These calculated values have been blurred a little, so none is exact

Formula  Space group  System  Method  Result
monoclinic hafnium dioxide  -  complex of hafnium-site aluminum and oxygen-site nitrogen (Al_Hf–N_O)  approximate DFT-HSE06  association energy (Al_Hf⁻¹ + N_O⁻¹ → (Al_Hf-N_O)⁻², isolated defects minus complex) -0.52 eV
wurtzite AlN  P63mc  Hf on Al's site next to Zr on Al's site  approximate DFT-HSE06  association energy (Hf_Al⁰ + Zr_Al⁻¹ → (Hf_Al-Zr_Al)⁻¹, isolated defects minus complex) 1.6 eV
4H-carborundum  P6₃mc  complex of carbon-site boron and silicon-site vanadium  approximate DFT-HSE06  association energy (B_C⁻¹ + vanadium_Si⁺¹ → (B_C-vanadium_Si)⁰, isolated defects minus complex) 0.5 eV
diamond cubic elemental silicon  -  complex of zinc on a lattice site and nickel at an interstitial site (Zn_Si–Niᵢ)  approximate DFT-HSE06  association energy (neutral defects, isolated defects minus complex) 1.33 eV